- hexagonal MgInSr4 (P6/mmm): ML-r²SCAN ρλ 37 ×10⁻¹⁶ Ω m²
- monoclinic La4ZrPO2 (P2/m): ML-r²SCAN+rVV10 Young's modulus E 96 GPa
- tetragonal Sn4RuCo (P4/mmm): ML-r²SCAN spin polarization P of the electric current 26 %
- hexagonal SrCo3Rh3Sb4 (P-6m2): ML-r²SCAN energetic preference for ferromagnetism over the lowest-lying alternative ordering -31 meV per magnetic atom
- orthorhombic Sr2P2O7 (Imma): ML-r²SCAN vibrational free energy at 600 K -23 meV atom⁻¹
- MgCdS2 (P3m1): ML-r²SCAN+rVV10 estimated band-gap energy (incl. SOC) 2.4 eV
- Al2Si2O5(OH)4 (Cc): ML-HSE electronic zero-frequency reflectivity R(0) 0.043
- orthorhombic NiTi5Br2S4 (Pmma): ML-r²SCAN net magnetization 0.01 T
- triclinic Na3Cd3SbS7 (P-1), T = 300 K: ML-r²SCAN v_median of heat-carrying phonons 1.9 km s⁻¹
- SrZn2In2Cu (P-4m2): ML-r²SCAN Curie–Weiss temperature 95 K
- ScF3(110)/InP(110): ML-r²SCAN+rVV10 interfacial dipole 1.5 eV
- trigonal RbTlF4 (P31): ML-r²SCAN Debye velocity 2.0 km s⁻¹